ML-r²SCAN+rVV10 with HSE06 band edges predicts that a cobalt-on-selenium antisite in Y2Co2Se5 [C2/c] (at the allowed chemical potentials that minimize its formation energy) (remark: further charges may be stable) has an E_form (E_F at midgap) of 2.86 eV. ML-r²SCAN+rVV10 gives the (001) surface plane of K3GeSe3 [C2/c] a surface energy σ of 0.33 J/m^2. ML-r²SCAN gives La8Si3PRh9Au3 [I4mm] a Drude plasma frequency of 2.29 eV. ML-r²SCAN and r²SCAN+rVV10 gives Ag7H13C7NO2 [P-1] an electronic dielectric constant of 4.19. ML-HSE06 gives ThSbN [C2/m] an estimated band-gap energy of 0.00 eV. ML-r²SCAN+rVV10 with HSE06 band edges predicts that Ni(111) on a LaGaO3(120) (orthorhombic perovskite type) substrate has an n-type Schottky barrier of 2.49 eV. ML-r²SCAN gives the (105) surface of Ca2Ba2Al2As [I41/amd] a surface energy σ of 0.58 J/m^2. ML-r²SCAN+rVV10 predicts that Na2Mg2UCd6O12 [Pm-3m] has a bulk modulus of 139 GPa. ML-r²SCAN gives the (100) surface plane of Ni7As4Se [P4/mmm] an E_vac − E_F of 4.89 eV. an ML model of a learned potential gives amorphous Ti58Si24Al18 oxide a mass density (ρ) of 3.43 g/cm³. ML-r²SCAN gives a neutral strontium-site vacancy in SrTe [Pm-3m] (Sr-rich limit) an E_form of 3.56 eV. ML-HSE06 predicts that Al2W3N6 [Cm] has an estimated band-gap energy of 1.21 eV. ML-HSE06 predicts that CdPbSbAs [Cmc21] has an estimated band-gap energy of 0.00 eV. ML-r²SCAN+rVV10 predicts that Hg5Te4O [I-4] has an estimated band-gap energy of 0.00 eV. ML-r²SCAN predicts that Sc6Mn3NbCo9 [Pmm2] has an estimated band-gap energy of 0.00 eV. ML-r²SCAN+rVV10 gives Cd(0001) on an AlN(10−10) (wurtzite type) substrate (remark: this method failed a lab check) a W_sep of 1.19 J/m^2.